Estimated by a model fitted to DFT

Calculations on the (Sn_{Al}–B_{Al}) defect complex in aluminum nitride with estimated hybrid DFT (HSE06) yield a pairing energy (E_F = E_v + E_g/2, > 0 is attractive) of 0.21 eV.
With ML-estimated hybrid DFT (HSE06), we obtain for the (Cr_{i}–Mg_{Ga}) defect complex in beta-gallium oxide (remark: shallow levels aren't counted) a charge-state transition level (2+/+) referenced to the VBM of 1.83 eV.